Estimated by a model fitted to DFT

Task: estimate the ML-predicted r2SCAN+rVV10 result for NaCl-type TbTe(100) deposited on tetragonal Hf2Si(101).
Answer: work of separation 1.61 J/m²

Task: estimate the ML-predicted r2SCAN+rVV10 result for bcc Li(110) deposited on orthorhombic BaCO3(100) (remark: this method failed a lab check: work of separation).
Answer: work of separation 0.73 J/m²

Q: What does ML-predicted r2SCAN+rVV10 give for fcc Rh(110) deposited on TaN(11-20) (P-6m2)?
A: The work of separation is 4.19 J/m².

Task: estimate the ML-predicted r2SCAN+rVV10 result for a film of Sr(001) on TiSi2(001) (C54 structure) (remark: this method has passed no lab check, and failed one on pairs that react).
Answer: work of separation 1.44 J/m²

Q: What does ML-predicted r2SCAN+rVV10 give for P4/nmm CuMnAs(001) on F-43m BN(100) (remark: this method failed a lab check: work of separation)?
A: The work of separation is 2.78 J/m².

Task: estimate the ML-predicted r2SCAN+rVV10 result for B27-TiB(001) deposited on cubic Cu3VS4(110) (remark: this method failed a lab check: work of separation).
Answer: work of separation 2.4 J/m²

Q: What does ML-predicted r2SCAN+rVV10 give for P4/mmm MnPt(110) on Pm-3m TiRu(110)?
A: The work of separation is 4.36 J/m².

Task: estimate the ML-predicted r2SCAN+rVV10 result for P63/mmc Ru(0001) on P4/mbm Hf3Si2(110).
Answer: work of separation 5.27 J/m²

Task: estimate the ML-predicted r2SCAN+rVV10 result for Pm-3m HoTl(111) on R-3 CrBr3(0001) (remark: this method failed a lab check: work of separation).
Answer: work of separation 1 J/m²

Q: What does ML-predicted r2SCAN+rVV10 give for NaCl-type LaBi(100) deposited on cubic HfRu(100)?
A: The work of separation is 3.19 J/m².

Q: What does ML-predicted r2SCAN+rVV10 give for P-3m1 HfTe2(0001) on P21/m TiS3(001) (remark: this method failed a lab check: work of separation)?
A: The work of separation is 0.32 J/m².

Task: estimate the ML-predicted r2SCAN+rVV10 result for cubic GaAs(100) deposited on orthorhombic Bi2SiO5(110).
Answer: work of separation 0.81 J/m²

Task: estimate the ML-predicted r2SCAN+rVV10 result for orthorhombic RuAs2(001) deposited on cubic GaN(111)B.
Answer: work of separation 2.75 J/m²

Task: estimate the ML-predicted r2SCAN+rVV10 result for bcc Li(100) deposited on α-GaGeTe(0001) (remark: this method failed a lab check: work of separation).
Answer: work of separation 1.5 J/m²

Q: What does ML-predicted r2SCAN+rVV10 give for tetragonal WSi2(001) deposited on bcc Li(100)?
A: The work of separation is 2.39 J/m².

Q: What does ML-predicted r2SCAN+rVV10 give for Pm-3m LiTl(100) on C2/m TiO(001)?
A: The work of separation is 1.65 J/m².

Q: What does ML-predicted r2SCAN+rVV10 give for a film of Ba(110) on ReB2(11−20) (rhenium diboride type) (remark: this method has passed no lab check, and failed one on pairs that react)?
A: The work of separation is 2.4 J/m².

Q: What does ML-predicted r2SCAN+rVV10 give for fcc Pd(111) deposited on trigonal HfTe2(0001)?
A: The work of separation is 1.27 J/m².

Q: What does ML-predicted r2SCAN+rVV10 give for I4/mcm Cr5B3(101) on Fm-3m Pd(100)?
A: The work of separation is 4.95 J/m².

Task: estimate the ML-predicted r2SCAN+rVV10 result for hexagonal Zr(0001) deposited on orthorhombic CoAsS(120) (remark: this method failed a lab check: work of separation).
Answer: work of separation 3.85 J/m²

Task: estimate the ML-predicted r2SCAN+rVV10 result for tetragonal Ta2B(101) deposited on tetragonal TeO2(101) (remark: this method failed a lab check: work of separation).
Answer: work of separation 4.1 J/m²

Q: What does ML-predicted r2SCAN+rVV10 give for hexagonal Co(0001) deposited on monoclinic Ga4GeO8(20-1) (remark: this method failed a lab check: work of separation)?
A: The work of separation is 0.65 J/m².

Q: What does ML-predicted r2SCAN+rVV10 give for monoclinic HfO2(10-1) deposited on orthorhombic TlI(010)?
A: The work of separation is 0.53 J/m².

Q: What does ML-predicted r2SCAN+rVV10 give for a film of RuAl(110) on V-terminated V2AlC(0001) (211 MAX type) (remark: this method has passed no lab check, and failed one on pairs that react)?
A: The work of separation is 5.22 J/m².

Q: What does ML-predicted r2SCAN+rVV10 give for R-3m Pt2Te3(0001) on C2/m NiPS3(001) (remark: this method failed a lab check: work of separation)?
A: The work of separation is 0.31 J/m².

Q: What does ML-predicted r2SCAN+rVV10 give for C2/m Nb6C5(11-1) on Cmcm SrSn(010)?
A: The work of separation is 1.96 J/m².

Task: estimate the ML-predicted r2SCAN+rVV10 result for orthorhombic BaZnOS(001) deposited on tetragonal Dy2O2Te(101).
Answer: work of separation 0.81 J/m²

Q: What does ML-predicted r2SCAN+rVV10 give for hexagonal Zr(0001) deposited on palmierite-type Ba3P2O8(0001) (remark: this method failed a lab check: work of separation)?
A: The work of separation is 0.76 J/m².

Task: estimate the ML-predicted r2SCAN+rVV10 result for I4/mmm Y2BiO2(001) on P42/mnm V8N(100).
Answer: work of separation 3.04 J/m²

Task: estimate the ML-predicted r2SCAN+rVV10 result for tetragonal TiAl3(001) deposited on cubic MgPd(110).
Answer: work of separation 2.82 J/m²

Task: estimate the ML-predicted r2SCAN+rVV10 result for Cmcm ScSi(001) on P42/mnm MgF2(100) (remark: this method failed a lab check: work of separation).
Answer: work of separation 0.69 J/m²

Task: estimate the ML-predicted r2SCAN+rVV10 result for antifluorite Ir2P(111) deposited on cubic GaAs(111)B (remark: this method failed a lab check: work of separation).
Answer: work of separation 2.65 J/m²